Estimates, from a fitted model

For each compound: ML-estimated bulk modulus B [GPa]; ML-estimated Debye temperature θ_D [K]; ML-estimated total thermal conductivity [W/(m K)]; ML-estimated highest optical mode frequency [meV]
Pt0.4I0.6, 26 130 2.9 25
AsAlMn, 74 350 9 46
MnAsHf, 120 320 4.8 35
EuRhGa3, 80 230 13 30
CuCo4As12, 130 410 5.4 40
MgFe2C, 140 470 10 86
P63/mmc NdMoGe3, 110 280 5.5 35
cubic Co0.5Fe0.6583Os0.0067SbTi (F-43m, #216), 140 390 11 35
W0.65Nb0.35, 270 340 90 36
CeSO, 100 350 3.6 62
Ta4CeSb12, 90 270 3.2 27
cubic Co2NbF (Fm-3m, #225), 190 370 26 40
CaSmCo3Hg2, 77 220 13 34
SmB2N2, 150 560 28 180
AlNNbTi, 190 600 26 73
Ba0.42Ni4Sb5.61Si6.39, 90 350 20 48
FeCsO2, 59 280 3.1 88
ZnSr2H6, 39 380 2.7 190
VAlRbP2HO9, 54 450 2.3 230
V3Ta5, 190 260 16 37
CrLaAs3, 100 280 5.1 34
LiNaO, 62 630 6.3 58
Au4SiC4, 72 200 8 190
YbGe3Rh, 100 240 14 32